Predictions of a model fitted to DFT (not simulated directly):

Compound & Symmetry & Case & Method & Surface energy per unit area [J/m^2] \\
\hline
BaCa2Zn9O12 & Cmcm & (130) surface & ML-r2SCAN & 1.0 \\